Within ML-r2SCAN+rVV10, InNb3O8 (space group P-1) is found to have a predicted bandgap of 1.31 eV.

Tc-doped Al at 650 K was studied in ML-r²SCAN, where its Gibbs free energy of grain boundary segregation equals -0.27 eV.